These calculated values have been blurred a little, so none is exact

Compound; Space group; System; Theory; Remark; Result
wurtzite gallium mononitride; P6₃mc; Ge_Ga-Fᵢ; approximate hybrid DFT (HSE06); F_i can rearrange into a lower defect; binding energy (positive if they attract) (Ge_Ga(+1) + F_i(-1) → Ge_Ga–F_i(0)) 0.53 eV
monoclinic hafnium dioxide; P2₁/c; Sn_Hf-Vac_O; approximate hybrid DFT (HSE06); -; binding energy (positive if they attract) (between neutral defects) 2.01 eV
HfZrO4; Pc; Mg on Hf's site next to Sc on Hf's site, an ordered alloy; approximate hybrid DFT (HSE06); "the host may rearrange around Mg_Hf–Sc_Hf(+1); the host may rearrange around Mg_Hf(+1); a lower state of Mg_Hf(+1) may be missing"; binding energy (positive if they attract) (Mg_Hf(+1) + Sc_Hf(0) → Mg_Hf–Sc_Hf(+1)) 1.18 eV
α-aluminium oxide; R3̄c; C_Al-C_Al; approximate hybrid DFT (HSE06); "C_Al–C_Al(-4) may not be converged; the host may rearrange around C_Al(-3)"; binding energy (positive if they attract) (C_Al(-3) + C_Al(-1) → C_Al–C_Al(-4)) 5.27 eV